ML estimates for materials that may not exist.

1. scandium hafnium nitride ScHf$_6$N$_9$ in C2/m, (11$\bar{1}$) surface plane: an ML model of the study of adsorption in HSE06 (starting from r2SCAN's structures) S adsorption energy (HSE06) -0.59 eV
2. La-Rh compound LaRh in Pm$\bar{3}$m, (110) surface plane: ML-RPBE E$_{ads}$(C) from RPBE 2.37 eV
3. La$_{16}$Co$_4$C$_9$N$_3$(001) surface in I4/m: an ML model of the study of adsorption in HSE06 (starting from r2SCAN's structures) H adsorption energy (HSE06) -0.90 eV
4. Pt4PSb5Se2 in P21, (001) surface: an ML model of the study of adsorption in HSE06+D4 (starting from r2SCAN's structures) adsorption energy ΔE_H calculated with HSE06+D4 -0.43 eV
5. zirconium antimonide Zr$_5$Sb$_2$ in C2/c, (100) surface plane: ML-RPBE E$_{ads}$(C) from RPBE 0.80 eV
6. Pd-Ag compound PdAg$_9$ in P4/mmm, (001) surface plane: ML-DFT (r2SCAN) ΔE$_{ads}$(H$_2$O) at the r²SCAN level -0.28 eV
7. Ir$_6$AsTe$_2$(001) surface in I4mm: ML-RPBE E$_{ads}$(H) from RPBE -0.12 eV
8. Ba2Ag5Ga4 in Fmmm, (010) surface: ML-RPBE E$_{ads}$(Cl) from RPBE -2.15 eV
9. La-Pd compound La$_2$Pd$_3$ in Cmcm, (010) surface plane: ML-DFT (r2SCAN) adsorption energy E$_{ads}$ of O at the r2SCAN level -1.90 eV
10. ZrV(BO$_3$)$_2$(01$\bar{1}$2) surface in R$\bar{3}$: an ML model of the study of adsorption in HSE06 (starting from r2SCAN's structures) energy of adsorption of H$_2$O from the Heyd–Scuseria–Ernzerhof (HSE06) functional -0.91 eV
11. hafnium titanium carbide HfTiC$_2$ in R$\bar{3}$m, (11$\bar{2}$0) surface plane: an ML model of the study of adsorption in HSE06+D4 (starting from r2SCAN's structures) adsorption energy ΔE_N calculated with HSE06+D4 -1.28 eV
12. ScTi$_2$B$_2$N$_2$(01$\bar{1}$8) surface in R$\bar{3}$m: ML-RPBE E$_{ads}$(O) from RPBE -1.78 eV
13. cobalt silicide CoSi in P2$_1$3, (110) surface plane: ML-RPBE E$_{ads}$(C) from RPBE 2.73 eV
14. Sr3BeCd6S3 in P4/mmm, (001) surface: ML-RPBE ΔE$_{ads}$(COOH) at the RPBE level -0.44 eV
15. Mo$_2$BSr(010) surface in Cmcm: ML-DFT (r2SCAN) ΔE$_{ads}$(OH) at the r²SCAN level -2.05 eV
16. gallium nickel rhodium carbide Ga$_2$Ni$_3$RhC$_2$ in Cm, (13$\bar{3}$) surface plane: ML-DFT (r2SCAN) adsorption energy E$_{ads}$ of H at the r2SCAN level -0.53 eV
17. ZrTi2C3 in Immm, (001) surface: ML-RPBE ΔE$_{ads}$(CO) at the RPBE level -1.10 eV
18. LaMnFeC2 in I-4m2, (114) surface: ML-DFT (r2SCAN) adsorption energy E$_{ads}$ of O at the r2SCAN level -2.17 eV
19. Ta$_{14}$VB$_4$IrW$_3$(11$\bar{2}$0) surface in R3m: ML-DFT (r2SCAN) adsorption energy E$_{ads}$ of F at the r2SCAN level -2.57 eV
20. niobium tin boride Nb$_2$SnB in P6$_3$/mmc, (10$\bar{1}$0) surface plane: an ML model of the study of adsorption in HSE06 (starting from r2SCAN's structures) energy of adsorption of OH from the Heyd–Scuseria–Ernzerhof (HSE06) functional -1.25 eV
21. FeNi14Rh in Amm2, (100) surface: ML-RPBE ΔE$_{ads}$(NH$_2$) at the RPBE level -0.18 eV
22. nickel zirconium nitride NiZr$_2$N$_2$ in I4/mmm, (101) surface plane: ML-RPBE E$_{ads}$(N) from RPBE -0.83 eV
23. titanium nickel silicide TiNiSi in Pnma, (100) surface plane: ML-RPBE ΔE$_{ads}$(OH) at the RPBE level -1.80 eV
24. sodium zinc tin boride Na$_4$Zn$_7$SnB$_8$ in Fddd, (111) surface plane: ML-RPBE E$_{ads}$(S) from RPBE -1.59 eV
25. Hf-Cr-Rh compound HfCrRh in Amm2, (100) surface plane: ML-DFT (r2SCAN) adsorption energy E$_{ads}$ of O at the r2SCAN level -2.64 eV
26. Ga-Bi compound GaBi in P$\bar{3}$m1, (0001) surface plane: an ML model of the study of adsorption in HSE06 (starting from r2SCAN+rVV10's structures) Cl adsorption energy (HSE06) 0.06 eV
27. lutetium iron boride Lu$_2$FeB$_6$ in Pbam, (211) surface plane: an ML model of the study of adsorption in HSE06+D4 (starting from r2SCAN's structures) HSE06-D4 adsorption energy of NH$_3$ -1.60 eV
28. RhGe in Pnma, (011) surface: an ML model of the study of adsorption in HSE06+D4 (starting from r2SCAN's structures) adsorption energy ΔE_H calculated with HSE06+D4 -0.39 eV
29. zirconium titanium carbide ZrTiC$_2$ in R$\bar{3}$m, (10$\bar{1}$4) surface plane: an ML model of the study of adsorption in HSE06+D4 (starting from r2SCAN's structures) adsorption energy ΔE_N calculated with HSE06+D4 -0.52 eV
30. Nd-Pt-In compound NdPt$_2$In$_7$ in I4/mmm, (001) surface plane: ML-RPBE ΔE$_{ads}$(CO) at the RPBE level -0.58 eV
31. Cu$_6$Ge$_2$TeSe$_6$S(012) surface in P2$_1$/m: ML-RPBE E$_{ads}$(S) from RPBE 0.45 eV
32. Mg-Zr-Mo compound MgZr$_2$Mo in P4/mmm, (114) surface plane: ML-RPBE E$_{ads}$(C) from RPBE 0.73 eV